These calculated values have been blurred a little, so none is exact

[approximate HSE06] monoclinic HfO₂, hafnium-site titanium adjacent to an interstitial nitrogen atom (remark: Ti_Hf–N_i(-3) can rearrange into a lower defect; a lower state of Ti_Hf–N_i(-4) may be missing; Ti_Hf–N_i can rearrange into a lower defect): (4−/3−) charge transition level above the VBM = 4.93 eV